Task: estimate the ML-vdW-DF3-opt2 result for the (001) surface of GaAlC (Cmcm).
Answer: E_vac − E_F 4.30 eV